Estimated by a model fitted to DFT

| formula | space group | system | method | result |
|---|---|---|---|---|
| 4H-SiC | P63mc | nearest-neighbor pair of substitutional nitrogen on the silicon sublattice and substitutional gold on the silicon sublattice | ML-predicted HSE06 | binding energy (positive if they attract) (Au_Si(-1) + N_Si(+1) → Au_Si–N_Si(0)) 1.3 eV |
| wurtzite ZnO | - | mobile interstitial P carrying total charge -1 | surrogate HSE06 | migration enthalpy 1.2 eV |
| diamond cubic Si | Fd-3m | tellurium at a silicon site paired with a Li_i interstitial | estimated HSE06 | binding energy (Fermi level at the conduction band's bottom) 0.43 eV |
| garnet YAG | Ia-3d, No. 230 | diffusion of interstitial vanadium, triply positive | ML-r2SCAN | migration barrier 1.16 eV |